According to ML-r²SCAN with HSE06's shift, a-Al0.35Ta0.29Zr0.23Si0.13O1.662N0.205 (remark: a learned potential made the glass; this method failed a lab check) has a predicted optical band gap (Tauc) of 4.28 eV. At the ML-DFT (r2SCAN) level, Cs3 H1 O8 Se2 [C2/c] shows a CBM effective mass of 0.58 m_e. According to ML-DFT (r2SCAN), TiZn deposited on SiO2 (remark: a learned potential made the glass) has an unrelaxed work of separation of 1.09 J/m^2. At the ML-DFT (r2SCAN) level, HoV2Al20 [P-31m] shows a formation energy per atom of -0.17 eV per atom.